Surrogate-model predictions

When a nearest-neighbor pair of Mo substituting for Si and B at a Si site in 4H-SiC (P63mc) is calculated with ML-HSE06 (remark: shallow levels aren't counted), the 0/-1 level relative to the VBM is 2.03 eV.

When a complex of silver replacing a zirconium atom and a Ti_Zr substitution in baddeleyite (ZrO2) is calculated with ML-predicted HSE06 (remark: shallow levels aren't counted), the +2/+1 ionization level above the VBM is 0.24 eV.

When the 1NN complex of the C_Si substitutional defect with the Ga-on-Si substitution in SiGe, ordered as zinc blende (the real alloy is random) is calculated with ML-estimated HSE06, the binding energy (positive if they attract) (C_Si(0) + Ga_Si(-1) → C_Si–Ga_Si(-1)) is 0.09 eV.

When In on Si's site next to interstitial Fe in beta-Si3N4 is calculated with surrogate HSE06, the binding energy for all-neutral constituents is 3.57 eV.

We ran ML-HSE06 hybrid DFT on a pair made of the zinc vacancy and a vanadium interstitial in ZnTe (remark: shallow levels aren't counted) and found that its transition level above valence band (+1/0) is 0.12 eV.

We ran ML-estimated HSE06 on a nearest-neighbor pair of a Se_P substitution and substitutional lithium on the gallium sublattice in zinc-blende GaP (remark: shallow levels aren't counted) and found that its energy of the 0/-1 transition above the valence band top is 0.22 eV.

We ran estimated r2SCAN on In_Nb with a neighbouring V_Nb in Nb (Im-3m) (bcc) and found that its energy barrier for diffusion (excluding formation) is 1.06 eV.

When substitutional titanium on the gallium sublattice next to a titanium atom occupying a gallium site in monoclinic Ga2O3 is calculated with estimated HSE06, the binding energy (attraction positive) for Ti_Ga(0) + Ti_Ga(0) → Ti_Ga–Ti_Ga(0) is 0 eV.